Output of a DFT surrogate for known or invented materials (not simulated directly):

ML-r2SCAN run on film of Hf3Si on a-ZrO2 (remark: a learned potential made the glass) finished: W_sep (unrelaxed) = 3.9 J m⁻²